Approximate values from a learned model (not calculations).

According to ML-r²SCAN+rVV10, 1L WSSe (S side down) in contact with Nb<sub>2</sub>CS<sub>2</sub> has an unrelaxed work of separation W<sub>sep</sub> of 0.34 J m-2.

According to ML-r²SCAN+rVV10 with HSE06 band edges, Pnma IrSi(101) on F-43m ZnS(110), fit 3 (remark: this method failed a lab check) has an n-type Schottky barrier of 1.55 eV.

At the ML-r²SCAN+U level, K5TiV4InF20 [P63/m] (remark: without LO-TO splitting) shows a highest optical phonon frequency at Γ of 600 1/cm.

At the ML-r2SCAN level, cubic ScFe [Pm-3m] shows a modulus of rigidity of 29.6 GPa.

According to ML-HSE06, orthorhombic SrCu<sub>2</sub>O<sub>2</sub> [Pnma] has a high-frequency dielectric constant of 4.74.

At the ML-r²SCAN+rVV10 with HSE06 band edges level, nickel (001) on a potassium bromide (110) substrate shows an n-type Schottky barrier of 1.86 eV.

According to ML-HSE06+SOC, InAs0.8125Sb0.1875/In0.1875Al0.8125P on GaSb(110) (remark: this method failed a lab check) has a valence band offset (InAs<sub>0.8125</sub>Sb<sub>0.1875</sub> relative to In<sub>0.1875</sub>Al<sub>0.8125</sub>P) of 0.59 eV.

According to ML-r²SCAN+rVV10, a-C<sub>61</sub>B<sub>33</sub>Si<sub>6</sub> (mass density 3.052 g cm⁻³) (remark: a learned potential made the glass) has a Young's modulus E of 512 GPa.

According to ML-r2SCAN, monoclinic KRbBa<sub>5</sub>Zn<sub>3</sub>H<sub>18</sub> [C2] has an ion-clamped dielectric constant (r²SCAN) of 3.73.

According to ML-r2SCAN, Ti in Pd at 900 K has a ΔG<sub>seg</sub> at grain boundaries of 0.00 eV.

According to ML-r2SCAN, orthorhombic BaAu<sub>3</sub>GaS<sub>4</sub> [C222<sub>1</sub>] has an estimated band gap E<sub>g</sub> of 1.54 eV.

At the ML-r2SCAN level, a-Hf<sub>0.85</sub>Zn<sub>0.15</sub>O<sub>0.868</sub>N<sub>0.655</sub> (remark: a learned potential made the glass) shows an ε(0) of 23.6.

According to ML-r²SCAN+rVV10, a-(Bi<sub>2</sub>O<sub>3</sub>)<sub>0.275</sub>(Ta<sub>2</sub>O<sub>5</sub>)<sub>0.275</sub>(TiO<sub>2</sub>)<sub>0.333</sub>(La<sub>2</sub>O<sub>3</sub>)<sub>0.117</sub> (remark: a learned potential made the glass) has a ΔE<sub>form</sub> of -2.75 eV per atom.

According to ML-r²SCAN+rVV10, a (100)-oriented monoclinic AgCuSb<sub>2</sub>Se<sub>4</sub> surface [C2/c] has an IP of 4.86 eV.

At the ML-r2SCAN level, Sn3OsO7 [P21] shows an estimated band gap E<sub>g</sub> of 0.00 eV.

At the ML-r2SCAN level, orthorhombic LaMgAlS<sub>4</sub> [Imma] shows a bulk modulus B<sub>0</sub> of 70 GPa.